Estimates, from a fitted model

For each compound: ML-estimated static dielectric constant; ML-estimated formation energy [eV per atom]; ML-estimated Debye θ [kelvin]; ML-estimated fundamental gap [eV]; ML-estimated average atomic volume [Å³]
SrBrI = 8.9 -2.24 156 5.5 35.2
Ru$_{0.82}$Ir$_{0.18}$O$_2$ (P4$_2$/mnm, no. 136) = 15.3 -1.05 527 0.47 10.54
CsEu(CrO$_4$)$_2$ (P2/c, no. 13) = 9.1 -2.31 253 1.9 16.56
Ba2YTaZn0.0048Mg0.0112O6.032 = 34.7 -3.51 441 4.6 14.98
GdTiNbO$_6$ = 31.4 -3.34 473 3.8 12.24
Ho$_{0.03}$La$_{1.97}$S$_3$ = 18.9 -2.47 296 2.7 25.0
LuYbCrFeO6 = 20.4 -2.93 444 1.8 11.19
SrLaDyO$_4$ = 22.9 -3.61 384 5.1 15.76
CaLaFeO4 = 27.0 -2.96 465 2.5 13.04
Ba3Er4N2O14 = 14.6 -2.92 339 3.6 14.47
Si$_3$(PrO$_3$)$_4$ = 13.8 -3.62 454 6.1 13.06
Cd$_{0.88}$Ni$_{0.12}$O (P6$_3$mc, no. 186) = 14.9 -1.28 297 2.2 13.34
Ca$_4$PdS$_6$ = 12.7 -1.79 325 1.6 21.6
Rb$_2$Ba$_3$Sn$_2$S$_8$ = 10.7 -1.58 189 2.9 30.1
Cd2Si = 22.8 0.02 273 0.51 21.9
pyrochlore Pd$_2$Gd$_2$O$_7$ = 15.9 -2.11 445 1.5 12.00
Ca$_2$MgZnMoO$_7$ = 16.0 -2.69 456 3.3 12.15
Gd2TiCuO6 = 26.7 -3.10 416 2.0 11.72
KSr$_2$Ta$_3$O$_{10}$ (P4/mmm, no. 123) = 46.1 -3.16 399 3.8 14.23
Gd$_2$MgIrO$_6$ = 15.9 -2.80 404 1.0 11.83
Ca$_5$Mo$_3$O$_{14}$ = 9.5 -2.78 403 3.8 14.12
Mg$_2$O$_7$Ta$_2$ = 24.4 -3.09 477 4.4 11.64
Sn$_{0.96}$SAu$_{0.04}$ = 31.6 -0.50 214 1.1 24.5
Bi$_8$Br$_3$O$_{10}$ = 25.1 -1.27 187 2.7 19.44
AgTa$_{0.6}$Nb$_{0.4}$O$_3$ = 407 -2.17 362 2.8 12.18
KTaZnH2O5 = 10.3 -2.11 319 4.2 12.39
Ba$_{1.85}$Ca$_{0.15}$NbInLa$_{0.036}$O$_{6.05}$ = 31.1 -2.95 450 3.6 14.23
Ni$_4$NdB$_3$O$_{10}$ = 9.7 -2.22 566 3.7 9.76
KNaCrO$_4$ (P3m1, no. 156) = 6.9 -2.03 329 2.6 15.57
Ca0.4Sr0.6MnO3 = 37.8 -2.56 561 1.5 10.97
Ba$_2$ZnIr$_2$O$_7$ = 18.7 -1.87 305 0.38 13.95
Ba$_{0.92}$Ni$_{0.08}$IF = 8.6 -3.05 178 3.7 28.8